Throughout this document, values are a machine-learned model's estimates of what the named functional would produce, not calculations or measurements. Some random noise has been added.

What does surrogate HSE06 give for the binding energy (positive if they attract) (between neutral defects) of a vacancy of C next to Bi on C's site in 4H-SiC (P63mc)? 2.3 eV.
For the complex formed by a substitutional Sc atom and a substitutional F atom in Si-I, the binding energy (positive if they attract) (between neutral defects) at the surrogate HSE06 level of theory is 4.00 eV.
The short answer is that the surrogate HSE06 association energy (energy released on pairing, with all species neutral) for substitutional Sc on the W site directly beside the C-on-S substitution in monolayer tungsten disulfide is about 1.0 eV.
With surrogate r2SCAN, the relaxed separation work (lower of the values for leaving the impurity on the film or on the substrate) for CuZn(110) on tantalum disilicide (11-21) (C40 structure) with a sheet density of 1.0e15 Al atoms per cm² trapped beneath the film (remark: not checked against measurements) is about 2.0 J/m^2.
For the interfacial segregation energy (energy at the preferred interface site, taking the semiconductor interior as zero) for rhenium on SiGe(001) with the S_i defect at the interface (remark: an idealized interface), the surrogate r2SCAN value is -4.1 eV.
Evaluating the Eb (positive means attraction) for neutral pair from neutral constituents for the C-Ga pair (C(Al)–Ga(Al)) in alpha-Al2O3 with surrogate HSE06 gives 1.1 eV.
In the case of interstitial Mo at an interface site in the Si0.7Ge0.3O2/silicon(001) stack (remark: an idealized interface; a learned potential made the glass), the minimum segregation energy (interface minus semiconductor interior, at the most favourable site) from surrogate r2SCAN is 0.2 eV.
Applied to a single In3SbV defect in Si, surrogate HSE06 gives the total association energy (energy released when the vacancy and all dopants come together, all species neutral) as 5.9 eV.
Within the surrogate r2SCAN approximation, the bulk-to-interface transfer energy (dopant energy at the best interface site minus that in the semiconductor) for the titanium digermanide/silicon(111) heterointerface hosting a single P atom replacing Si (remark: an idealized interface) takes the value about -1.3 eV.
We report the surrogate r2SCAN segregation energy (best interface site versus semiconductor bulk, negative values favour pile-up) for an interface between hafnium nitride and silicon(110) containing a single S interstitial (remark: an idealized interface) as -3.5 eV.
For yttrium(0001) on magnesium oxide (001) (rock salt structure) with F at an areal density of 5.1 nm^-2 between them (remark: this method failed a lab check: a work of adhesion's change between two substrates), surrogate r²SCAN+rVV10 gives the work of separation (relaxed separated slabs minus the joined interface, per unit area, with the impurity on its preferred side) as 0.81 J/m^2.
Within surrogate HSE06, the binding energy of the complex (positive if bound) for neutral pair from neutral constituents for a defect pair of hafnium in an interstitial position and lanthanum substituting for indium in InGaZnO4 (P2/m, chemically ordered alloy) comes to about 0.4 eV.
